Predictions of a model fitted to DFT for real and hypothetical materials (not calculations):

amorphous Ga₃₄In₁₈Se₄₈ by ML-r²SCAN+rVV10 (remark: a learned potential made the glass) → density ρ 5.33 g cm⁻³
orthorhombic CuSbSe (Imm2), Cu–Sb antisite pair, charge: 0 by ML-r²SCAN+rVV10 → energy required to interchange two atoms on nearby lattice sites 1.37 eV
rhombohedral Mg₃Sn₂ (R-3c) by ML-r²SCAN → heat of formation -0.10 eV per atom
orthorhombic ZnInAl₂As₃Se (Pmm2) by ML-HSE → estimated band-gap energy 1.81 eV
triclinic Ba₇AlZn₈CdGaO₁₉ (P1) by ML-r²SCANh → estimated band-gap energy 3.58 eV
cubic Ti₆V₃SbIrPd₂ (Pm-3) by ML-r²SCAN+rVV10 → heat of formation -0.50 eV per atom
rhombohedral Ag₄Pd₂Ni₅ (R3m) by ML-r²SCAN → shear modulus G 51 GPa
film of orthorhombic Mo₂C(010) on cubic Ge(100) by ML-r²SCAN+rVV10 (remark: this method failed a lab check) → work per unit area to separate the interface into two free surfaces 3.14 J m⁻²
triclinic La₄Ti₃O₁₂ (P1), Ti antisite on the La site by ML-HSE (remark: further charges may be stable) → (+1/0) level relative to the valence band maximum 3.41 eV
film of ScIr on GaP(110) by ML-r²SCAN → γ_int 0.48 J m⁻²
rhombohedral Dy₄HfMo₃O₁₄ (R-3) by ML-r²SCAN+U (remark: without LO-TO splitting) → highest-frequency Γ mode without LO–TO splitting 773 1/cm
monoclinic Cr₂S₃(SeS₃)₂ (P2₁/c), native S interstitial, in the growth environment that most promotes this defect by ML-r²SCAN+rVV10 with HSE06 band edges (remark: further charges may be stable) → defect formation energy at mid-gap 0.80 eV